Rough figures, taken from calculations and perturbed at random.

The entry for Zn on Sn's site next to Zn on Sn's site in rutile SnO2 (P42/mnm) (remark: the host may rearrange around Zn_Sn–Zn_Sn(0)) records the approximate HSE06 binding energy of the complex (neutral pair from neutral constituents, > 0 is attractive) as 1.97 eV.
The approximate HSE06 functional places the binding energy of the complex (neutral pair from neutral constituents, > 0 is attractive) for a silicon divacancy in 4H-SiC (No. 186) (remark: v_Si–v_Si(0) can rearrange into a lower defect; v_Si can rearrange into a lower defect) at 0.83 eV.
According to approximate HSE06, the binding energy of the complex (neutral pair from neutral constituents, > 0 is attractive) for a Hf substitutional on Al neighboring a Mg substitutional on Al in theta-Al2O3 equals about 5.40 eV.
Our approximate HSE06 estimate of the binding energy of the complex (neutral pair from neutral constituents, > 0 is attractive) for Sn on Zn's site next to a vacancy of O in wurtzite ZnO (P63mc) is about 1.42 eV.
We report the approximate HSE06 binding energy of the complex (neutral pair from neutral constituents, > 0 is attractive) for a N substitutional on O neighboring a Si substitutional on Ge in quartz-type GeO2 as 0.01 eV.
With approximate HSE06, the binding energy of the complex (neutral pair from neutral constituents, > 0 is attractive) for a Mo substitutional on W neighboring a W monovacancy in 2H-WSe2 is -0.40 eV.
Note on a Cl substitutional on Se neighboring a Ta substitutional on W in 2H-WSe2: binding energy of the complex (neutral pair from neutral constituents, > 0 is attractive) with approximate HSE06 is 2.2 eV.
With exchange and correlation described by approximate HSE06, the binding energy of the complex (neutral pair from neutral constituents, > 0 is attractive) for a Li substitutional on Mg neighboring a Ti substitutional on Mg in MgO is about 5.44 eV.
The entry for a F substitutional on C neighboring an O interstitial defect in 4H-SiC records the approximate HSE06 binding energy of the complex (neutral pair from neutral constituents, > 0 is attractive) as about 4.90 eV.
We report the approximate HSE06 binding energy of the complex (neutral pair from neutral constituents, > 0 is attractive) for a C substitutional on Ga neighboring a Si substitutional on Ga in GaN as about 0.53 eV.
The value we adopt for the approximate HSE06 binding energy of the complex (neutral pair from neutral constituents, > 0 is attractive) of a Ge substitutional on Ga neighboring a N substitutional on O in β-Ga2O3 (No. 12) is about 2.80 eV.
The approximate HSE06 value of the binding energy of the complex (neutral pair from neutral constituents, > 0 is attractive) for a N substitutional on O neighboring a H interstitial defect in α-SnO (No. 129) is about 1.19 eV.
With exchange and correlation described by approximate HSE06, the binding energy of the complex (neutral pair from neutral constituents, > 0 is attractive) for a N substitutional on O neighboring an O monovacancy in cuprite (Cu2O) is about 0.11 eV.
Modelling a Ta substitutional on W neighboring a S monovacancy in tungstenite (WS2) (No. 194) with approximate HSE06, one finds that the binding energy of the complex (neutral pair from neutral constituents, > 0 is attractive) is about 0.0 eV.
The approximate HSE06 functional places the binding energy of the complex (neutral pair from neutral constituents, > 0 is attractive) for an Al substitutional on La neighboring a H interstitial defect in hexagonal La2O3 at about 0.44 eV.
The approximate HSE06 number for the binding energy of the complex (neutral pair from neutral constituents, > 0 is attractive) of a Ge substitutional on Ga neighboring a H interstitial defect in GaN is about 1.2 eV.
With the approximate HSE06 functional, the binding energy of the complex (neutral pair from neutral constituents, > 0 is attractive) for B on Si's site next to Ga on Si's site in 4H-SiC (P63mc) works out to 0.76 eV.
The table lists the approximate HSE06 binding energy of the complex (neutral pair from neutral constituents, > 0 is attractive) for a C substitutional on B neighboring a B monovacancy in h-BN (No. 194) (remark: v_B can rearrange into a lower defect) as about 4.02 eV.
